ML-r²SCAN+rVV10 predicts that the TiO2-ended SrTiO3 (001)–Ca (001) interface (remark: this method failed a lab check) has a work of separation of 2.3 J/m².

ML-r²SCAN+rVV10 gives the BaO (001)–Co (0001) interface (remark: this method failed a lab check) a work of separation of 1.0 J/m².

ML-r²SCAN+rVV10 gives the PdSi (111)–Cu (001) interface (remark: this method failed a lab check) a work of separation of 2.9 J/m².

ML-r²SCAN+rVV10 gives W(110) on BAs(110) (zinc blende structure) (remark: this method failed a lab check) a work of separation of 3.3 J/m².

ML-r²SCAN+rVV10 gives the K-ended KMgF3 (001)–Rh (001) interface (remark: this method failed a lab check) a work of separation of 0.4 J/m².

ML-r²SCAN+rVV10 gives the Sn-ended Zr2SnC (0001)–Ga (010) interface (remark: this method failed a lab check) a work of separation of 1.9 J/m².

ML-r²SCAN+rVV10 predicts that the Nb-ended Nb2AlC (0001)–Sb (0001) interface (remark: this method failed a lab check) has a work of separation of 2.1 J/m².

ML-r²SCAN+rVV10 predicts that the Mo2N (001)–W (110) interface (remark: this method failed a lab check) has a work of separation of 4.5 J/m².

ML-r²SCAN+rVV10 gives the WSi-ended W5Si3 (110)–RuAl (110) interface (remark: this method failed a lab check) a work of separation of 4.7 J/m².

ML-r²SCAN+rVV10 gives the Ti2N (101)–Ni (001) interface (remark: this method failed a lab check) a work of separation of 3.9 J/m².

ML-r²SCAN+rVV10 gives NiAl(110) on Sc2Si2O7(110) (thortveitite structure) (remark: this method failed a lab check) a work of separation of 0.7 J/m².

ML-r²SCAN+rVV10 gives the Sr-ended SrHfO3 (101)–Mo (110) interface (remark: this method failed a lab check) a work of separation of 1.2 J/m².

ML-r²SCAN+rVV10 predicts that the BaO (110)–Y (0001) interface (remark: this method failed a lab check) has a work of separation of 1.7 J/m².

ML-r²SCAN+rVV10 predicts that the YPO4 (100)–Os (0001) interface (remark: this method failed a lab check) has a work of separation of 0.9 J/m².

ML-r²SCAN+rVV10 predicts that W(110) on SnO2(110) (rutile structure) (remark: this method failed a lab check) has a work of separation of 2.6 J/m².

ML-r²SCAN+rVV10 predicts that the NaTaO3 (001)–In (101) interface (remark: this method failed a lab check) has a work of separation of 0.5 J/m².

ML-r²SCAN+rVV10 gives the Li2O (111)–Pd (001) interface (remark: this method failed a lab check) a work of separation of 1.0 J/m².

ML-r²SCAN+rVV10 gives the MgB2 (10−11)–W (110) interface (remark: this method failed a lab check) a work of separation of 3.9 J/m².

ML-r²SCAN+rVV10 gives the layered boron nitride-type BN (0001)–Ca (111) interface (remark: this method failed a lab check) a work of separation of 0.3 J/m².

ML-r²SCAN+rVV10 predicts that the RuO2 (110)–Y (0001) interface (remark: this method failed a lab check) has a work of separation of 5.4 J/m².

ML-r²SCAN+rVV10 gives Pt(111) on NbN(110) (rock salt structure) (remark: this method failed a lab check) a work of separation of 4.0 J/m².

ML-r²SCAN+rVV10 predicts that Co(0001) on LiTaO3(11−20) (lithium niobate structure) (remark: this method failed a lab check) has a work of separation of 1.5 J/m².

ML-r²SCAN+rVV10 gives W(110) on B-ended MoB2(0001) (rhombohedral MoB2 structure) (remark: this method failed a lab check) a work of separation of 5.4 J/m².

ML-r²SCAN+rVV10 predicts that La(001) on MoSi-ended Mo5Si3(110) (W5Si3 structure) (remark: this method failed a lab check) has a work of separation of 3.0 J/m².